Machine-learning estimates, not calculations

We ran estimated DFT-HSE06 on a S–Be defect pair (S_O–Be_Al) in α-alumina (remark: shallow levels aren't counted) and found that its (+3/+5) transition level below the conduction band is 7.7 eV.
We ran ML-predicted DFT-HSE06 on a Na–Ta defect pair (Na_i–Ta_La) in A-lanthanum oxide (remark: shallow levels aren't counted) and found that its (−3/−2) triple acceptor level below the conduction band is 0.06 eV.
When an In–Ag defect pair (In_Si–Ag_Si) in Si (silicon) is calculated with ML-predicted DFT-HSE06 (remark: shallow levels aren't counted), the (0/+1) donor level below the conduction band is 0.97 eV.
We ran estimated DFT-HSE06 on As on Ga's site next to C on O's site in beta-Ga2O3 (C2/m) (remark: shallow levels aren't counted) and found that its (+4/+6) transition level below the conduction band is 2.65 eV.
We ran ML-DFT-HSE06 on a Ca–As defect pair (Ca_Al–As_N) in AlN (aluminum nitride) (remark: shallow levels aren't counted) and found that its (+3/+4) transition level below the conduction band is 5.1 eV.
When a vacancy–Se defect pair (V_Be–Se_O) in wurtzite beryllium oxide is calculated with ML-estimated DFT-HSE06 (remark: shallow levels aren't counted), the (+2/+3) triple donor level below the conduction band is 8.88 eV.
We ran surrogate DFT-HSE06 on an O–B defect pair (O_Si–B_Si) in zinc-blende GeSi (an ordered alloy) (remark: shallow levels aren't counted) and found that its (−1/0) acceptor level below the conduction band is 0.43 eV.
When a Mn–Mg defect pair (Mn_i–Mg_Ge) in α-quartz germanium dioxide (P3121) is calculated with ML-estimated DFT-HSE06 (remark: shallow levels aren't counted), the (+1/+2) double donor level below the conduction band is 4.65 eV.
When a Si–Re defect pair (Si_N–Re_Ga) in GaN (gallium nitride) is calculated with ML-DFT-HSE06 (remark: shallow levels aren't counted), the (0/+1) donor level below the conduction band is 0.94 eV.
We ran ML-predicted DFT-HSE06 on a vacancy of F next to interstitial vanadium (V, which isn't a vacancy) in CaF2 (Fm-3m) (remark: shallow levels aren't counted) and found that its (+2/+3) triple donor level below the conduction band is 4.91 eV.
When a N–Sb defect pair (N_i–Sb_C) in diamond (carbon) is calculated with ML-estimated DFT-HSE06 (remark: shallow levels aren't counted), the (+1/+2) double donor level below the conduction band is 4.62 eV.
When a Ti–Ta defect pair (Ti_Sc–Ta_Sc) in C-type scandium oxide is calculated with estimated DFT-HSE06 (remark: shallow levels aren't counted), the (0/+1) donor level below the conduction band is 0.92 eV.
We ran ML-DFT-HSE06 on a Sn–Ba defect pair (Sn_Hf–Ba_Hf) in polar orthorhombic hafnium oxide (Pca21) (remark: shallow levels aren't counted) and found that its (0/+1) donor level below the conduction band is 5.35 eV.
We ran surrogate DFT-HSE06 on a S–P defect pair (S_O–P_Si) in zircon-type ZrSiO4 (remark: shallow levels aren't counted) and found that its (−1/+1) transition level below the conduction band is 1.11 eV.
When a vacancy–Ti defect pair (V_Sn–Ti_Sn) in rutile tin dioxide (P42/mnm) is calculated with ML-estimated DFT-HSE06 (remark: shallow levels aren't counted), the (+1/+2) double donor level below the conduction band is 2.68 eV.
When a vacancy–P defect pair (V_Si–P_O) in low quartz (silica) is calculated with surrogate DFT-HSE06 (remark: shallow levels aren't counted), the (0/+1) donor level below the conduction band is 4.21 eV.